Learned estimates of DFT results for real and hypothetical materials (not simulated directly)

## Rb3Ag3P2 (space group R-3m)
ML-HSE06 with spin-orbit coupling where it matters, averaged at 300 K, over all directions results
avg. mh* at the HSE06 level: 1.13 m_e

## tetragonal intermetallic Pd2AgAl (space group I4/mmm)
ML-r2SCAN meta-GGA results
bulk modulus B: 154 GPa

## orthorhombic Ni3Se2SO9 (space group I222)
ML-r2SCAN meta-GGA results
remark: without LO-TO splitting
maximum zone-center phonon frequency (no LO-TO splitting): 1071 cm-1

## hexagonal intermetallic PrCo6Cu6(11-21) slab (space group P6/mmm)
ML-r2SCAN meta-GGA results
specific surface energy: 1.77 J m⁻²